A fitted model's guesses for known or invented materials.

Within ML-r2SCAN with HSE06 band edges, the O vacancy in B4O5S (space group C2) (in the growth environment that most promotes this defect) (remark: further charges may be stable) is found to have a formation energy with Fermi level in mid gap of 2.20 eV. Tm at the Cd position in GaCd2AgSe4 (space group I-42m) (in the growth environment that most promotes this defect) was studied in ML-r2SCAN+rVV10 with HSE06 band edges (remark: further charges may be stable), where its formation energy with Fermi level in mid gap equals 1.02 eV.